Surrogate-model predictions

Q: What does ML-estimated r²SCAN+rVV10 give for ZrRu (100) [Pm-3m]/ZrGe2 (010) [Cmcm]?
A: The ideal work of separation (W_sep) is 3.9 J/m^2.

Task: estimate the ML-estimated r²SCAN+rVV10 result for CoSi2 (111) [Fm-3m]/YGa2 (0001) [P6/mmm].
Answer: ideal work of separation (W_sep) 2.8 J/m^2

Task: estimate the ML-estimated r²SCAN+rVV10 result for MoTe2 (001) [P21/m]/Ti2Se (110) [Pnnm].
Answer: ideal work of separation (W_sep) 1.91 J/m^2

Task: estimate the ML-estimated r²SCAN+rVV10 result for Ni3Se2 (01-12) [R32]/VN (100) [Fm-3m].
Answer: ideal work of separation (W_sep) 0.64 J/m^2

Q: What does ML-estimated r²SCAN+rVV10 give for LaCuO3 (01-12) [R-3c]/Co2AlSi2 (01-11) [P-3m1]?
A: The ideal work of separation (W_sep) is 4.33 J/m^2.

Q: What does ML-estimated r²SCAN+rVV10 give for Fm-3m TiN(100) on Fm-3m HoS(100)?
A: The ideal work of separation (W_sep) is 1.21 J/m^2.

Task: estimate the ML-estimated r²SCAN+rVV10 result for InBi (001) [P4/nmm]/Hf3Ge (100) [P42/n].
Answer: ideal work of separation (W_sep) 2.04 J/m^2

Q: What does ML-estimated r²SCAN+rVV10 give for R-3m B(10-11) on R-3c CaCO3(0001)?
A: The ideal work of separation (W_sep) is 1.81 J/m^2.

Q: What does ML-estimated r²SCAN+rVV10 give for ScSe (100) [Fm-3m]/TiO (20-1) [C2/m]?
A: The ideal work of separation (W_sep) is 1.19 J/m^2.

Q: What does ML-estimated r²SCAN+rVV10 give for CoAl (110) [Pm-3m]/La2O2S (0001) [P-3m1] (remark: this method failed a lab check: work of separation)?
A: The ideal work of separation (W_sep) is 1.03 J/m^2.

Task: estimate the ML-estimated r²SCAN+rVV10 result for Be (10-10) [P63/mmc]/PdCoO2 (01-15) [R-3m].
Answer: ideal work of separation (W_sep) 4.25 J/m^2

Q: What does ML-estimated r²SCAN+rVV10 give for Ti (0001)/calcite-type MgCO3 (10−14) (remark: this method failed a lab check: a work of adhesion's change between two substrates)?
A: The separation work is 1.6 J/m^2.